BaSn2Cl6 (C2/m, #12) / ML-r2SCAN / r²SCAN energy gap without spin-orbit interaction 3.4 eV